Surrogate-model predictions

Calculations on an In_Ga substitution paired with a Fe_i interstitial in zinc-blende GaAs [F-43m] with ML-estimated HSE06 yield a pair binding energy (In_Ga(0) + Fe_i(+1) → In_Ga–Fe_i(+1)) of 0.02 eV. With estimated HSE06, we obtain for interstitial Be next to interstitial Cl in wurtzite GaN [P63mc] (remark: shallow levels aren't counted) a thermodynamic +2/+1 level above the valence band of 1.53 eV. With ML-predicted HSE06, we obtain for Hf occupying one Ti site next to the O monovacancy in rutile TiO2 a binding energy at E_F = mid-gap of -0.14 eV. Calculations on one Ti atom in place of a host Hf atom and W substituting for Hf side by side in monoclinic HfO2 with ML-estimated HSE06 (remark: shallow levels aren't counted) yield a transition level above valence band (+2/+1) of 2.9 eV. With surrogate HSE06, we obtain for La replacing a Zr atom next to an extra, interstitial Cl atom in monoclinic ZrO2 an energy released by the reaction La_Zr(0) + Cl_i(+1) → La_Zr–Cl_i(+1) of 0.95 eV. With surrogate HSE06, we obtain for Te substituting for O next to a single O interstitial in alpha-Al2O3 (remark: shallow levels aren't counted) a 0/-2 level, VBM-referenced of 4.43 eV. With estimated HSE06, we obtain for zinc replacing a tungsten atom next to a tungsten vacancy in 2H-WSe2 (remark: shallow levels aren't counted) a ε(-1/-2) referenced to the valence band edge of 0.77 eV. Calculations on the Si_Ca-V_F complex in fluorite CaF2 with ML-predicted HSE06 yield a complex binding energy for total charge -2 of 1.56 eV. With ML-HSE06, we obtain for the Se_S-Cr_i pair in 2H-MoS2 [P63/mmc] a reaction energy gain for Se_S(0) + Cr_i(+1) → Se_S–Cr_i(+1) of -0.02 eV. Calculations on a single Ca atom replacing Sn as a nearest neighbour of a single Si atom replacing Sn in rutile SnO2 with ML-HSE06 yield a fixed-charge binding energy (q = -1) of 0.89 eV. With surrogate HSE06, we obtain for F occupying one O site next to one In atom in place of a host Mg atom in rock-salt MgO a binding energy at E_F = the conduction band's bottom of 1.07 eV. With ML-estimated HSE06, we obtain for sulfur substituting for carbon paired with interstitial fluorine in C [Fd-3m] a Fermi-level-dependent binding energy at mid-gap of 2.56 eV. Calculations on B on La's site next to a vacancy of Al in rhombohedral LaAlO3 with surrogate HSE06 yield a fixed-charge binding energy for B_La(+1) + v_Al(+2) → B_La–v_Al(+3) of 0.7 eV. With ML-HSE06, we obtain for the Zn_Ga-K_i complex in β-Ga2O3 a complex binding energy, Zn_Ga(-1) + K_i(+1) → Zn_Ga–K_i(0) of 0.73 eV. Calculations on Ag substituting for Si next to Mn in place of one Si atom in beta-Si3N4 with ML-HSE06 yield a fixed-charge binding energy (q = -2) of 0.85 eV. With surrogate HSE06, we obtain for a complex of substitutional N on the Si site and Sb at a site normally held by C at nearest-neighbour separation in 4H-SiC (remark: shallow levels aren't counted) an energy of the +1/0 transition below the conduction band bottom of 1.43 eV. Calculations on the nearest-neighbour pair of Cl on the N sublattice and Al occupying one Si site in sinoite (Si2N2O) with ML-HSE06 (remark: shallow levels aren't counted) yield a transition level above valence band (-1/-3) of 6.37 eV. Calculations on P on O's site next to Sn on Zn's site in wurtzite ZnO with surrogate HSE06 yield a neutral complex dissociation energy of 2.49 eV. Calculations on As substituting for Y next to substitutional Ga on the Y site in cubic Y2O3 [Ia-3] with ML-estimated HSE06 yield a fixed-charge binding energy (q = -3) of 0.51 eV. Calculations on a nearest-neighbor pair of interstitial chromium and nitrogen on the silicon site in diamond cubic Si with ML-HSE06 yield a binding energy of the neutral pair of 2.1 eV. With estimated DFT-HSE06, we obtain for a defect pair of an interstitial vanadium atom and a Zr substitutional on B in hexagonal BN a complex binding energy (positive = bound) for Zr_B (q = 0) + vanadium_i (q = 0) → (Zr_B-vanadium_i) (q = 0) of 2.62 eV. With ML-predicted HSE06, we obtain for N on O's site next to interstitial Be in cuprite Cu2O an energy gain upon N_O(-1) + Be_i(+2) → N_O–Be_i(+1) of 1.96 eV. With surrogate r2SCAN, we obtain for K on Ti moving with a neighbouring V_Ti in Ti [P63/mmc] (hcp) a rate-limiting migration barrier of 1.22 eV. Calculations on interstitial H next to interstitial Li in bixbyite In2O3 with ML-predicted HSE06 yield a pair binding energy (H_i(+1) + Li_i(+1) → H_i–Li_i(+2)) of -0.22 eV. Calculations on the As_In-H_i complex in zinc-blende InP with ML-predicted HSE06 yield an association energy for As_In(0) + H_i(+1) → As_In–H_i(+1) of 1.25 eV. Calculations on Li on the Ge site paired with a Lu atom occupying a Ge site in quartz-type GeO2 with ML-HSE06 yield a defect-pair binding energy for Li_Ge(0) + Lu_Ge(0) → Li_Ge–Lu_Ge(0) of 2.84 eV. Calculations on Ar_i carrying total charge 0 in LiTaO3 [R3c] (rhombohedral) with ML-HSE06 yield an energy barrier for diffusion (excluding formation) of 0.85 eV. With estimated HSE06, we obtain for Fe on Al's site next to Hf on Al's site in wurtzite AlN (remark: shallow levels aren't counted) a charge transition level (-1/-2) below the conduction band minimum of 0.03 eV. Calculations on a nearest-neighbor pair of Zn at a Si site and Ti substituting for Hf in hafnon, HfSiO4 with surrogate HSE06 yield an energy gain upon Ti_Hf(0) + Zn_Si(0) → Ti_Hf–Zn_Si(0) of 0.53 eV. Calculations on substitutional Cd on the Ga sublattice paired with a Ni_i interstitial in zinc-blende GaP [F-43m] with ML-HSE06 yield a binding energy (positive if they attract) (Fermi level at the conduction band's bottom) of 0.2 eV.